According to ML-DFT (r2SCAN), hexagonal Nb₅Ge₃C (space group P6₃/mcm, no. 193) has a vibrational free energy F_vib at T = 100 K of 41 meV atom⁻¹.

At the ML-DFT (r2SCAN) level, CaLa2TiO6 (space group P21/c) shows a vibrational free energy F_vib at T = 100 K of 55 meV atom⁻¹.